Crystal  Space group  System  Functional  Remark  Result
manganese  P4_132  dilute Sr impurity  ML-DFT (r2SCAN)  -  dissolution energy from the elemental solute 3.00 eV
GeAsSe  C2/m  N on Se's site  ML-r²SCAN+rVV10 with HSE06 band edges  further charges may be stable  acceptor ionization energy (0/−) 0.33 eV
Ru-In-Mn compound RuIn4Mn2  R-3m  (11-23) facet  ML-DFT (r2SCAN)  -  work function 4.15 eV
a-B20.1Ge18.5O49.7N11.7  -  -  ML-DFT (r2SCAN)  a learned potential made the glass  dielectric constant κ (static) 5.43